Predictions of a model fitted to DFT for materials that may not exist (not first-principles results)

With ML-DFT (r2SCAN), we obtain for BaRhSn in Pnma a room-temperature resistivity of 83 μΩ·cm. Calculations on Ti7Sc24ZrN32 in P4/mmm, no. 123 with ML-DFT (r2SCAN) yield a room-temperature resistivity of 23.0 μΩ·cm. Calculations on Ag2LaCa2 in P4/mbm, no. 127 with ML-DFT (PBEsol) yield a room-temperature resistivity of 66 μΩ·cm. Calculations on Rh2Ir2Ga2LaBa8 in Pnma, no. 62 with ML-DFT (r2SCAN) yield a room-temperature resistivity of 162 μΩ·cm. With ML-PBEsol with spin–orbit coupling, we obtain for Y4Tl3Sn6PSe11 in P-3m1 a room-temperature resistivity of 76 μΩ·cm. Calculations on GaPt5As in P4/mmm, no. 123 with ML-DFT (r2SCAN) yield a room-temperature resistivity of 23.3 μΩ·cm. Calculations on Be2RhSn8 in P4/mmm with ML-DFT (r2SCAN) yield a room-temperature resistivity of 33.3 μΩ·cm. With ML-DFT (PBEsol), we obtain for Sn2PTe2 in R-3m, no. 166 a room-temperature resistivity of 39.0 μΩ·cm. Calculations on Ca2Ni3Al9 in R3m with ML-DFT (r2SCAN) yield a room-temperature resistivity of 19.5 μΩ·cm. Calculations on Hf3NaTe6 in P-3m1, no. 164 with ML-DFT (PBEsol) yield a room-temperature resistivity of 85 μΩ·cm. With ML-DFT (r2SCAN), we obtain for V2TiGe3 in C2/m, no. 12 a room-temperature resistivity of 84 μΩ·cm. Calculations on SrPd2 in Fd-3m with ML-DFT (r2SCAN) yield a room-temperature resistivity of 21.4 μΩ·cm.